Machine-learning estimates, not calculations

Within ML-HSE06 hybrid DFT, Sn on Al's site next to a vacancy of O in theta-Al2O3 (space group C2/m) is found to have a complex binding energy for neutral defects (energy released on pairing) of 2.06 eV.

The chlorine–aluminum complex (Cl_i–Al_Ge) in diamond-cubic germanium (space group Fd-3m) was studied in surrogate HSE06 hybrid DFT, where its complex binding energy for neutral defects (energy released on pairing) equals 1.53 eV.

Within ML-HSE06 hybrid DFT, the scandium–gold complex (Sc_Si–Au_C) in 4H-carborundum is found to have a complex binding energy for neutral defects (energy released on pairing) of 1.91 eV.

Within ML-HSE06 hybrid DFT, the zirconium–sodium complex (Zr_Hf–Na_Hf) in monoclinic hafnium dioxide is found to have a complex binding energy for Na_Hf^{-3} + Zr_Hf^{0} → (Na_Hf-Zr_Hf)^{-3} (energy released on pairing) of 0.07 eV.

Si on Ce's site next to interstitial C in ceria (CeO2) (space group Fm-3m) was studied in surrogate HSE06 hybrid DFT, where its complex binding energy for Si_Ce^{0} + C_i^{-2} → (Si_Ce-C_i)^{-2} (energy released on pairing) equals 1.52 eV.

Within surrogate HSE06 hybrid DFT, the chromium–vacancy complex (Cr_i–V_O) in c-indium sesquioxide is found to have a complex binding energy for Fermi energy at the conduction band edge (energy released on pairing) of 0.94 eV.

The cobalt–gold complex (Co_i–Au_Si) in diamond cubic elemental silicon was studied in ML-HSE06 hybrid DFT, where its complex binding energy for neutral defects (energy released on pairing) equals 1.45 eV.

The nitrogen–chlorine complex (N_O–Cl_O) in B1 magnesia was studied in surrogate HSE06 hybrid DFT, where its complex binding energy for neutral defects (energy released on pairing) equals 4.57 eV.

The zinc–silicon complex (Zn_Si–Si_N) in beta-trisilicon tetranitride was studied in ML-predicted HSE06 hybrid DFT, where its complex binding energy for Si_N^{+1} + Zn_Si^{-1} → (Si_N-Zn_Si)^{0} (energy released on pairing) equals 3.02 eV.

Within surrogate HSE06 hybrid DFT, Sc on Zn's site next to interstitial Na in wurtzite ZnO (space group P63mc) is found to have a complex binding energy for neutral defects (energy released on pairing) of -0.48 eV.

Within estimated HSE06 hybrid DFT, the oxygen–lithium complex (O_i–Li_Ga) in monoclinic gallia is found to have a complex binding energy for Li_Ga^{0} + O_i^{+1} → (Li_Ga-O_i)^{+1} (energy released on pairing) of 1.89 eV.

The carbon–phosphorus complex (C_i–P_N) in disilicon dinitride oxide (space group Cmc2_1) was studied in estimated HSE06 hybrid DFT, where its complex binding energy for P_N^{0} + C_i^{+1} → (P_N-C_i)^{+1} (energy released on pairing) equals 0.88 eV.

Within ML-predicted HSE06 hybrid DFT, the potassium–zinc complex (K_i–Zn_C) in cubic diamond (carbon) is found to have a complex binding energy for Fermi energy at the conduction band edge (energy released on pairing) of 2.95 eV.

Within ML-estimated HSE06 hybrid DFT, the iron–carbon complex (Fe_i–C_O) in low quartz (silicon dioxide) is found to have a complex binding energy for neutral defects (energy released on pairing) of 2.74 eV.

The antimony–nitrogen complex (Sb_Si–N_O) in hafnium orthosilicate (space group I4_1/amd) was studied in ML-predicted HSE06 hybrid DFT, where its complex binding energy for N_O^{+5} + Sb_Si^{+1} → (N_O-Sb_Si)^{+6} (energy released on pairing) equals -1.42 eV.

F on P's site next to interstitial Be in zinc-blende GaP (space group F-43m) was studied in surrogate HSE06 hybrid DFT, where its complex binding energy for F_P^{0} + Be_i^{+2} → (F_P-Be_i)^{+2} (energy released on pairing) equals 1.24 eV.